Y5In5SbAsAu2 [P-6m2, #187] by ML-r²SCAN+rVV10 → sunlight absorbed by an opaque piece 44 %